Machine-learning estimates, not calculations

wurtzite GaN, interstitial Ti atoms carrying total charge +4 by ML-estimated HSE06 -> migration energy 1.8 eV
monoclinic HfO2, fluorine interstitial beside sodium substituting for hafnium by ML-HSE06 -> binding energy (positive if they attract) (Na_Hf(-1) + F_i(-1) → Na_Hf–F_i(-2)) 1.63 eV
4H-SiC, Bi on Si's site next to Si on C's site by ML-HSE06 -> complex binding energy with E_F at the conduction band's bottom 0.28 eV
monoclinic ZrO2 [P21/c], interstitial O next to interstitial vanadium (V, which isn't a vacancy) by ML-hybrid DFT (HSE06) -> binding energy Eb for neutral pair from neutral constituents (energy cost of separating the pair) 3.63 eV